These calculated values have been blurred a little, so none is exact.

The approximate r2SCAN number for the upper bound on the migration barrier (in all three dimensions) of F migration by the interstitial mechanism in ZnO (P63mc, wurtzite, charge -1) is 0.16 eV.
Applied to Mg<sub>Si</sub>–Cl<sub>C</sub> in 4H-carborundum (P6<sub>3</sub>mc), approximate r2SCAN gives the binding energy (positive if they attract) (Cl_C(+1) + Mg_Si(-2) → Cl_C–Mg_Si(-1)) as about 2.67 eV.
The approximate r²SCAN+rVV10 with HSE06 band edges prediction for the valence offset (film less substrate) of a film of monoclinic HfSe<sub>3</sub>(001) on cubic AlP(110) is about -0.7 eV.
Applied to a Σ27(115) grain boundary in Cu (structure 2) with S at interstitial site 1, approximate r²SCAN (VASP, on a learned potential's structure, cutoff ev: 450, mesh ang: 32) gives the segregation energy per defect as 0.1 eV.
For N migration by the interstitial mechanism in Al2O3 (R-3c, corundum, charge +3) (remark: r2SCAN's barrier changed by +0.36 eV from the smaller supercell to the larger, so it may not be converged in the cell's size), the approximate r2SCAN migration barrier (in all three dimensions) is about 3.2 eV.
The value we adopt for the approximate r2SCAN migration barrier (along [0 1 0]) of migration of the La interstitial in gallium sesquioxide (C2/m, β-phase, +3 charge state) (remark: r2SCAN's barrier changed by +0.32 eV from the smaller supercell to the larger, so it may not be converged in the cell's size; In r2SCAN a form with the displaced host atom further from the guest, or the host further rearranged, lies up to 0.8 eV below the lowest compact form; The r2SCAN search in 90 sites also met a path whose top is at only about 1.1 eV) is 1.61 eV.
The short answer is that the approximate HSE06 + spin-orbit coupling segregation energy from the bulk for Sb for Si in plane 3 (site 1, with 4 Si as neighbours) at a contact of amorphous Mo0.33Si0.67 on Si, sample 2 is -0.52 eV.
